Machine-learning estimates, not calculations

Compound  Functional  Remark  Result
P63/mmc NiSb(10-11) on P63/mmc BN(0001)  ML-predicted r2SCAN+rVV10  this method failed a lab check: work of separation  work of interfacial separation 0.59 J/m^2
orthorhombic KNbO<sub>3</sub>(010)/spinel ZnCr<sub>2</sub>O<sub>4</sub>(100)  ML-predicted r2SCAN+rVV10  -  work of interfacial separation 1.67 J/m^2
cubic Nb<sub>3</sub>Sn(110)/hexagonal Ti(10-11)  ML-predicted r2SCAN+rVV10  -  work of interfacial separation 4.43 J/m^2
B20 PdGa(111)/cubic CeO<sub>2</sub>(111)  ML-predicted r2SCAN+rVV10  this method failed a lab check: work of separation  work of interfacial separation 1.33 J/m^2
cubic HoTl(100)/trigonal Ta<sub>2</sub>C(10-10)  ML-predicted r2SCAN+rVV10  -  work of interfacial separation 4.25 J/m^2
NaTl-type LiGa(111)/antiperovskite Ti<sub>3</sub>InN(111)  ML-predicted r2SCAN+rVV10  -  work of interfacial separation 1.92 J/m^2
trigonal HfS<sub>2</sub>(0001)/trigonal Li<sub>2</sub>CeP<sub>2</sub>(10-11)  ML-predicted r2SCAN+rVV10  -  work of interfacial separation 0.37 J/m^2
Pb(001) bonded to BeAl<sub>2</sub>O<sub>4</sub>(101)  ML-predicted r2SCAN+rVV10  this method failed a lab check: a work of adhesion's change between two substrates  work of separation (WoS) 0.53 J/m^2
CuPd(110) bonded to rutile-type GeO<sub>2</sub>(100)  ML-predicted r2SCAN+rVV10  this method failed a lab check: a work of adhesion's change between two substrates  work of separation (WoS) 0.85 J/m^2
Al(001) on MgWO4(010) (wolframite structure)  ML-predicted r2SCAN+rVV10  this method failed a lab check: a work of adhesion's change between two substrates  work of separation (WoS) 0.7 J/m^2
Td-WTe<sub>2</sub>(001)/rhombohedral RbDyO<sub>2</sub>(10-11)  ML-predicted r2SCAN+rVV10  this method failed a lab check: work of separation  work of interfacial separation 0.29 J/m^2
Pb(111) bonded to Ta<sub>2</sub>O<sub>5</sub>(100)  ML-predicted r2SCAN+rVV10  this method failed a lab check: a work of adhesion's change between two substrates  work of separation (WoS) 0.41 J/m^2
γ-Sr<sub>2</sub>GeSe<sub>4</sub>(100)/orthorhombic NaAlF<sub>4</sub>(010)  ML-predicted r2SCAN+rVV10  -  work of interfacial separation 0.43 J/m^2
La(111) on CaWO4(001) (scheelite structure)  ML-predicted r2SCAN+rVV10  this method failed a lab check: a work of adhesion's change between two substrates  work of separation (WoS) 1.16 J/m^2
hexagonal Nb<sub>2</sub>AlC(0001)/cubic NiMnSb(111)  ML-predicted r2SCAN+rVV10  -  work of interfacial separation 3.72 J/m^2
Heusler Co<sub>2</sub>FeSi(110)/tetragonal CuGaSe<sub>2</sub>(110)  ML-predicted r2SCAN+rVV10  this method failed a lab check: work of separation  work of interfacial separation 1.96 J/m^2